Rough figures, taken from calculations and perturbed at random

A defect pair of a substitutional Au impurity and the C interstitial in diamond cubic Si [Fd-3m, cubic] was studied in approximate HSE06 (remark: Au_Si–C_i can rearrange into a lower defect), where its E_bind (Au_Si (q = 0) + Cᵢ (q = 0) ⇌ (Au_Si-Cᵢ) (q = 0), positive if bound) equals 1.73 eV. Within approximate HSE06, C on O's site next to F on O's site in α-Al2O3 [R-3c] (remark: C_O–F_O(+7) has rearranged away from the named sites; C_O–F_O(+7) may not be converged; C_O(+6) may not be converged) is found to have an E_bind (C_O (q = +6) + F_O (q = +1) ⇌ (C_O-F_O) (q = +7), positive if bound) of -2.5 eV. Within approximate HSE06, Be on Ga's site next to Ca on Ga's site in wurtzite GaN [P63mc] is found to have an E_bind (neutral pair from neutral constituents, positive if bound) of 0.68 eV. A defect pair of Al-site Ge and Al-site Zn in wurtzite AlN was studied in approximate HSE06, where its E_bind (Fermi energy at the conduction band edge, positive if bound) equals -0.2 eV. Within approximate HSE06, a defect pair of Hf-site Al and Hf-site Sr in HfZrO₄ (hafnium zirconium oxide) [Pc, monoclinic] (alloy in an ordered configuration) (remark: the host may rearrange around Al_Hf–Sr_Hf(0); the host may rearrange around Al_Hf–Sr_Hf(-1)) is found to have a trap level E_t − E_v (-/0) of 1.29 eV. Within approximate r²SCAN, interstitial Co (Coᵢ) diffusion in HfSiO₄ [I4₁/amd, tetragonal] (zircon-type, q=+1, unpaired electrons: 2) (remark: By the program's test, r2SCAN's top is a crossing of two electronic states, and not a smooth saddle) is found to have a migration energy (E_m) parallel to [0 0 1] of 1.13 eV. A defect pair of In-site Sn and In-site Zn in zinc-blende InP [F-43m, cubic] was studied in approximate HSE06, where its E_bind (Sn_In (q = +1) + Zn_In (q = -1) ⇌ (Sn_In-Zn_In) (q = 0), positive if bound) equals 0.46 eV. Vacancy-mediated Au diffusion on the Ag sublattice in Ag [Fm-3m, cubic] (fcc) was studied in approximate r²SCAN, where its migration barrier in all three dimensions equals 0.84 eV. Within approximate HSE06, vacancy-mediated Cl diffusion on the O sublattice in Ga₂O₃ (gallium oxide) [C2/m, monoclinic] (β-phase, q=+1) is found to have a migration energy (E_m) parallel to [0 1 0] of 3.65 eV. Within approximate HSE06, Sc on Hf's site next to Ta on Hf's site in HfO2 [Pca21] is found to have a trap level E_t − E_v (-/0) of 4.76 eV. Within approximate HSE06, a defect pair of a Zn vacancy and the H interstitial in InGaZnO₄ (indium gallium zinc oxide) [P2/m, monoclinic] (alloy in an ordered configuration) (remark: the host may rearrange around v_Zn–H_i(+2); a lower state of v_Zn–H_i(+2) may be missing; the host may rearrange around v_Zn–H_i(+1)) is found to have a trap level E_t − E_v (+/2+) of 0.42 eV. A defect pair of Si-site Ge and C-site S in 4H-SiC was studied in approximate HSE06, where its trap level E_t − E_v (+/2+) equals 2.67 eV. A zinc divacancy in sphalerite (ZnS) was studied in approximate HSE06 (remark: v_Zn–v_Zn(0) can rearrange into a lower defect; v_Zn–v_Zn can rearrange into a lower defect), where its E_bind (V_Zn (q = 0) + V_Zn (q = 0) ⇌ (V_Zn-V_Zn) (q = 0), positive if bound) equals 1.07 eV. Interstitial O (Oᵢ) diffusion in BN [P6₃/mmc, hexagonal] (hexagonal, q=0) was studied in approximate HSE06, where its E_mig within the (0 0 1) plane equals 1.11 eV. A defect pair of Cd-site Ag and Te-site P in zinc-blende CdTe was studied in approximate HSE06, where its trap level E_t − E_v (2-/-) equals 0.91 eV. A defect pair of Zn-site Al and the H interstitial in wurtzite ZnO was studied in approximate HSE06 (remark: at or just beyond a band edge in HSE06), where its trap level E_t − E_v (0/2+) equals 2.83 eV. A defect pair of O-site Cl and O-site N in monoclinic ZrO₂ was studied in approximate HSE06 (remark: Cl_O–N_O(+6) may not be converged; Cl_O–N_O(+5) may not be converged), where its trap level E_t − E_v (5+/6+) equals 1.54 eV. Al on Si's site next to C on O's site in α-quartz SiO2 [P3221] was studied in approximate HSE06 (remark: Al_Si–C_O(-1) is lower with its parts further apart; Al_Si–C_O(-3) has rearranged away from the named sites; Al_Si–C_O(-3) may not be converged), where its trap level E_t − E_v (3-/-) equals 5.61 eV. Within approximate HSE06, a defect pair of Si-site C and Si-site Hf in beta-Si₃N₄ is found to have an E_bind (C_Si (q = +1) + Hf_Si (q = 0) ⇌ (C_Si-Hf_Si) (q = +1), positive if bound) of 1.03 eV. A defect pair of Sn-site Ga and an O vacancy in alpha-SnO was studied in approximate HSE06, where its E_bind (Fermi energy at mid-gap, positive if bound) equals 0.97 eV. A defect pair of a Ga-on-As antisite defect and a Ga-on-As antisite defect in cubic GaAs was studied in approximate HSE06, where its E_bind (neutral pair from neutral constituents, positive if bound) equals 0.77 eV. Within approximate HSE06, a defect pair of Ga-site Mg and the H interstitial in zinc-blende GaP is found to have an E_bind (Fermi energy at the conduction band edge, positive if bound) of -0.19 eV. Within approximate HSE06, a defect pair of O-site F and Sn-site Ta in cassiterite (SnO₂) is found to have an E_bind (F_O (q = +1) + Ta_Sn (q = +1) ⇌ (F_O-Ta_Sn) (q = +2), positive if bound) of -0.4 eV. A defect pair of O-site F and La-site Zr in hexagonal La₂O₃ [P-3m1, trigonal] was studied in approximate HSE06, where its trap level E_t − E_v (+/2+) equals 4.61 eV.